Estimates for ideal, clean interfaces

## LaGa2(10-12)/TaN(11-20) [P-62m]
ML-r2SCAN+rVV10 results
interface separation energy: 2.17 J/m^2

## P6/mmm TiB2(10-12) on F-43m BN(110)
ML-r2SCAN+rVV10 results
remark: this method failed a lab check: work of separation
interface separation energy: 1.78 J/m^2

## ScAl3(110)/Hf5Ge3(10-10)
ML-r2SCAN+rVV10 results
interface separation energy: 3.15 J/m^2

## MnGa(001)/ZnSnSb2(100)
ML-r2SCAN+rVV10 results
remark: this method failed a lab check: work of separation
interface separation energy: 2.14 J/m^2

## Nb2GaC(0001)/PbI2(0001) [4H polytype]
ML-r2SCAN+rVV10 results
remark: this method failed a lab check: work of separation
interface separation energy: 1.14 J/m^2

## NaInSe2(01-12)/K2PtS2(011)
ML-r2SCAN+rVV10 results
interface separation energy: 0.27 J/m^2

## Pnnm CuSe2(001) on C2/c GdNbO4(110)
ML-r2SCAN+rVV10 results
remark: this method failed a lab check: work of separation
interface separation energy: 0.65 J/m^2

## TiSi2(010) [Fddd]/FeSe2(001)
ML-r2SCAN+rVV10 results
remark: this method failed a lab check: work of separation
interface separation energy: 2.36 J/m^2